Q: What does ML-r²SCAN give for RaLu4Ti4O15 in P-3c1 (remark: without LO-TO splitting)?
A: The highest zone-center phonon frequency is 778 cm⁻¹.

Task: estimate the ML-r2SCAN+rVV10 result for a (010)-oriented Nb2PS surface in Pmm2, orthorhombic.
Answer: surface energy 1.7 J/m²

Q: What does ML-r2SCAN+rVV10 give for FeAl6(001) with a TiAl(101) overlayer (remark: this method failed a lab check)?
A: The work of separation is 3.1 J/m².

Q: What does ML-G0W0 with spin-orbit coupling give for LiAc2TaO6 in P21/c, monoclinic?
A: The predicted band gap is 6.3 eV.

Q: What does ML-r2SCAN+rVV10 give for Mn2SnSe4 in Pnma?
A: The mean lattice thermal conductivity with one isotope of each element at 300 K by the Boltzmann equation in r2SCAN is 1.3 W/(m K).

Q: What does ML-r²SCAN give for Ta7Hg2C6 in P-3m1, trigonal?
A: The shear modulus is 117 GPa.

Q: What does ML-r2SCAN+rVV10 with HSE06 band edges give for a Ru(0001) contact to ML phosphorene (remark: this method failed a lab check)?
A: The electron barrier is 0.5 eV.

Task: estimate the ML-r²SCAN result for the (0001) surface of NaCe2N3 in P-3m1.
Answer: ionization potential 2.1 eV

Q: What does ML-r2SCAN+rVV10 give for Rb5Mn2Sn3F15 in P-1, triclinic?
A: The shear modulus is 13 GPa.

Q: What does ML-r²SCAN give for Sr3TiGeO7 in P21/c, monoclinic?
A: The electronic permittivity by r2SCAN is 3.9.

Q: What does ML-r2SCAN+U give for Ra4Ag2O7 in P21/c, monoclinic?
A: The formation energy is -1.9 eV per atom.

Task: estimate the ML-r²SCAN result for LiSn in Cmcm, orthorhombic.
Answer: mean linear thermal expansion at 300 K 28 ppm/K

Task: estimate the ML model of a dielectric-dependent hybrid+SOC result for the AgNbO3/KxNa1−xNbO3 (x = 0.5) heterojunction (substrate: KTaO3(001)) (remark: this method failed a lab check).
Answer: electron barrier from the first layer into the second 0.1 eV

Task: estimate the ML model of a dielectric-dependent hybrid+SOC result for BaTiO3/SrHf0.25Sn0.75O3 on SrSnO3(001) (remark: this method failed a lab check).
Answer: hole barrier from the first layer into the second 1.0 eV

Task: estimate the ML-r2SCAN+rVV10 with HSE06 band edges result for a NbO(100) contact to RbCl(100) (remark: this method failed a lab check).
Answer: electron barrier 0.8 eV

Task: estimate the ML-r²SCAN result for CaMoO3F2 in P-42m.
Answer: mean electron effective mass 2.4 electron masses

Q: What does ML-r²SCAN give for a-Sc0.7Si0.26Mg0.04Ox (remark: a learned potential made the glass)?
A: The formation energy is -3.4 eV/atom.

Q: What does ML-r²SCAN give for La2Pd3PtGa4 in P-4m2, tetragonal?
A: The plasma frequency is 4.3 eV.

Task: estimate the ML-r²SCAN result for Cu5SiAsS7 in P21, monoclinic.
Answer: shear modulus 34 GPa

Task: estimate the ML-r²SCAN result for Ir2AgGa in Pmmn, orthorhombic.
Answer: formation energy -0.1 eV per atom

Q: What does ML-r²SCAN give for a (10-12)-oriented Mn4GaB3 surface in P63/mmc, hexagonal?
A: The work function is 4.4 eV.

Q: What does ML-HSE06 give for BaGdCo2O5 in P3121, trigonal?
A: The predicted band gap is 2.3 eV.

Q: What does ML-r2SCAN with HSE06 band edges give for Si on B's site in Cu2AlBS4 in I-4 (in the growth that favours it most) (remark: further charges may be stable)?
A: The formation energy with Fermi level in mid gap is 1.3 eV.

Task: estimate the ML-r2SCAN+rVV10 result for amorphous Ta79Si21 oxide (remark: a learned potential made the glass).
Answer: density 6.4 g/cm³